These calculated values have been blurred a little, so none is exact

{"compound": "monoclinic ZrO2", "space_group": "P21/c", "system": "Ga on Zr's site next to Ge on Zr's site", "method": "approximate HSE06", "energy lowering upon pairing, Ga_Zr(-1) + Ge_Zr(-2) → Ga_Zr–Ge_Zr(-3) [eV]": -0.06}
{"compound": "2H-AlN", "system": "Ca on Al's site next to a vacancy of Al", "method": "approximate HSE06", "remark": "the host may rearrange around Ca_Al–v_Al(-1); Ca_Al–v_Al can rearrange into a lower defect", "location of ε(-1/-2) above the valence band edge [eV]": 2.45}